Crystal; Symmetry; Case; Theory; Remark; Result
amorphous Al38Y30Zr19P13 oxynitride with 56% N; -; -; ML-DFT (r2SCAN); a learned potential made the glass; DC dielectric constant 16.7
Fe(110)/FeSi(110) contact; -; -; ML-r2SCAN+rVV10 with HSE06 band edges; this method failed a lab check; ΦBn 0.85 eV
Bi3MgAgO6; R-3c; 300 K; ML-r2SCAN+U; -; lattice thermal conductivity κl in the absence of isotopic disorder 1.61 W m-1 K-1
a-SiO2-La2O3 (molar ratio 90.7:9.3); -; -; ML-DFT (r2SCAN); a learned potential made the glass; formation energy -3.05 eV/atom